Estimates for ideal, clean interfaces

1. cubic NbIr<sub>3</sub>(111)/rhombohedral In<sub>6</sub>WO<sub>12</sub>(0001) interface: ML-estimated r2SCAN+rVV10 (remark: this method failed a lab check: work of separation) ideal work of separation 1.8 J m⁻²
2. Pm-3n Nb3Sn(100) on Fm-3m PtIn2(111): ML-estimated r2SCAN+rVV10 ideal work of separation 2.6 J m⁻²
3. tetragonal Nb<sub>5</sub>Te<sub>4</sub>(110)/cubic HoHg(100) interface: ML-estimated r2SCAN+rVV10 ideal work of separation 1.9 J m⁻²
4. I4/mmm WSi2(101) on Im-3m W(100): ML-estimated r2SCAN+rVV10 ideal work of separation 4.9 J m⁻²
5. trigonal Pd<sub>3</sub>P<sub>2</sub>S<sub>8</sub>(0001)/orthorhombic SrY<sub>2</sub>O<sub>4</sub>(100) interface: ML-estimated r2SCAN+rVV10 ideal work of separation 0.3 J m⁻²
6. orthorhombic LaRh(010)/tetragonal Mo<sub>3</sub>B<sub>2</sub>(100) interface: ML-estimated r2SCAN+rVV10 ideal work of separation 2.5 J m⁻²
7. Nb(110) on TaN(001) (rock salt structure): ML-estimated r2SCAN+rVV10 (remark: this method has passed no lab check, and failed one on pairs that react) ideal work of separation 3.3 J m⁻²
8. orthorhombic Y<sub>3</sub>Ge<sub>5</sub>(001)/cubic TbHg(100) interface: ML-estimated r2SCAN+rVV10 ideal work of separation 2.5 J m⁻²